A fitted model's guesses for materials that may not exist

B₆AsP₅ (C2) by ML-r²SCANh -> low-frequency dielectric constant 8.7
Ca₂Pd₃O₈ (R3̄m) by ML-r²SCAN -> low-frequency dielectric constant 10.3
Ta₃Nb₆ZnSi₃O₂₃ (R3m) by ML-r²SCANh -> low-frequency dielectric constant 15.5
AuP2O6 (C2/c) by ML-r²SCAN and HSE06 -> low-frequency dielectric constant 5.11
Cu₃Mg₂TaO₆ (P6₃/mcm) by ML-r²SCANh -> low-frequency dielectric constant 10.5
Al3Cd2BTe8 (I-4) by ML-r²SCAN and r²SCAN+rVV10 -> low-frequency dielectric constant 10.1
ZnPtF₆ (R3̄) by ML-r²SCAN -> low-frequency dielectric constant 5.53
LuAl₃Si₂N₂O₇ (P1) by ML-r²SCANh -> low-frequency dielectric constant 8.0
Ti₂V₃O₁₀ (Pmn2₁) by ML-HSEsol -> low-frequency dielectric constant 103
SrNi₃Sn₄O₁₂ (Im3̄) by ML-r²SCAN and HSE06 -> low-frequency dielectric constant 13.9
MoO(AsO4) (P4/n) by ML-r²SCAN+U+rVV10 and HSE06 -> low-frequency dielectric constant 9.2
RbTa₂InS₁₀ (Pc) by ML-HSEsol -> low-frequency dielectric constant 9.7
Be4SeS3 (Pmn21) by ML-r²SCAN -> low-frequency dielectric constant 7.3
KCrP₂O₅S₂ (C2) by ML-r²SCAN -> low-frequency dielectric constant 6.7
Li₂₆AgBi₉ (P31m) by ML-r²SCAN and r²SCAN+rVV10 -> low-frequency dielectric constant 17.1
Cu₂CoSeO₆ (C2/c) by ML-r²SCAN+U, with HSE06's ε∞ -> low-frequency dielectric constant 11.0
MnPuCl6 (C2/m) by ML-r²SCAN+U, with HSE06's ε∞ -> low-frequency dielectric constant 8.0
CeBa₂O₄ (C2/c) by ML-PBEsol+U -> low-frequency dielectric constant 22.9
Mg₃MoO₆ (R3̄) by ML-r²SCAN -> low-frequency dielectric constant 25.0
Ga₂YN₃ (Imm2) by ML-r²SCANh -> low-frequency dielectric constant 13.6
SrPa₂N₄ (P2₁) by ML-HSE -> low-frequency dielectric constant 29.8
SnF₂ (Pnma) by ML-r²SCAN and r²SCAN+rVV10 -> low-frequency dielectric constant 31.6
CaAl₂SiO₆ (C2) by ML-r²SCAN and HSE06 -> low-frequency dielectric constant 8.8
ZnCd₃O₇ (R3̄) by ML-r²SCAN+U -> low-frequency dielectric constant 10.9